Estimates for ideal, clean interfaces

With ML-r2SCAN+rVV10, we obtain for the MoN(0001)–Pt(001) interface (remark: this method has passed no lab check, and failed one on pairs that react) a W_sep of 3.16 J/m².
Calculations on TiSi2(111) (Fddd) on top of ZrSe3(101) (P2_1/m) with ML-r2SCAN+rVV10 (remark: this method failed a lab check: work of separation) yield a W_sep of 0.86 J/m².
Calculations on Zr(10-10) (P6_3/mmc) on top of HoRh(110) (Pm-3m) with ML-r2SCAN+rVV10 yield a W_sep of 3.12 J/m².
Calculations on PtGeSe(010) (Pca2_1) on top of Sr3As4(110) (Fdd2) with ML-r2SCAN+rVV10 yield a W_sep of 0.99 J/m².